Surrogate-model predictions

formula; symmetry; case; theory; remark; result
baddeleyite-type HfO₂; -; As-Zr pair (As_O–Zr_Hf); ML-predicted HSE06 hybrid DFT; shallow levels aren't counted; transition level ε(+/-) measured from the VBM 2.41 eV
zincblende AlAs; -; I-H pair (I_As–Hᵢ); ML-HSE06 hybrid DFT; shallow levels aren't counted; transition level ε(3+/+) measured from the VBM 0.1 eV
4H-SiC; -; F-N pair (F_Si–Nᵢ); ML-estimated HSE06 hybrid DFT; shallow levels aren't counted; transition level ε(0/-) measured from the VBM 2.24 eV
wurtzite GaN; P6₃mc; Na-Ga pair (Na_Ga–Gaᵢ); ML-HSE06 hybrid DFT; shallow levels aren't counted; transition level ε(2+/+) measured from the VBM 0.1 eV
zincblende CdTe; -; F-Zn pair (F_Te–Zn_Cd); ML-HSE06 hybrid DFT; shallow levels aren't counted; transition level ε(+/-) measured from the VBM 1.47 eV
ZnTe; F-43m; Sb on Zn's site next to Si on Zn's site; estimated HSE06 hybrid DFT; shallow levels aren't counted; transition level ε(3+/2+) measured from the VBM 0.62 eV
diamond cubic Si; Fd-3m; P on Si's site next to interstitial vanadium (V, which isn't a vacancy); estimated HSE06 hybrid DFT; shallow levels aren't counted; transition level ε(+/0) measured from the VBM 0.82 eV
2H-WSe₂; -; Hf-Ta pair (Hf_W–Ta_W); ML-predicted HSE06 hybrid DFT; shallow levels aren't counted; transition level ε(0/-) measured from the VBM 0.16 eV
zincblende GaP; -; Si-Sr pair (Si_Ga–Sr_Ga); surrogate HSE06 hybrid DFT; shallow levels aren't counted; transition level ε(+/0) measured from the VBM 0.03 eV
C; Fd3̄m; Sb-vacancy pair (Sb_C–V_C); estimated HSE06 hybrid DFT; shallow levels aren't counted; transition level ε(0/-) measured from the VBM 2.26 eV
MgO; Fm-3m; vacancy of O next to interstitial Mn; ML-predicted HSE06 hybrid DFT; shallow levels aren't counted; transition level ε(2+/+) measured from the VBM 3.3 eV
monoclinic Ga₂O₃; -; N-Sb pair (N_O–Sb_Ga); surrogate HSE06 hybrid DFT; shallow levels aren't counted; transition level ε(3+/2+) measured from the VBM 0.78 eV
corundum (Al₂O₃); -; As-Ga pair (As_Al–Ga_Al); ML-estimated HSE06 hybrid DFT; shallow levels aren't counted; transition level ε(2+/+) measured from the VBM 3.83 eV
wurtzite ZnO; P63mc; Fe on Zn's site next to Na on Zn's site; surrogate HSE06 hybrid DFT; shallow levels aren't counted; transition level ε(+/0) measured from the VBM 0.57 eV
β-Si₃N₄; P6₃/m; Mn-Te pair (Mn_Si–Te_N); ML-estimated HSE06 hybrid DFT; shallow levels aren't counted; transition level ε(3+/2+) measured from the VBM 0.12 eV
bixbyite Sc₂O₃; -; Al-Na pair (Al_Sc–Naᵢ); ML-HSE06 hybrid DFT; shallow levels aren't counted; transition level ε(+/0) measured from the VBM 5.3 eV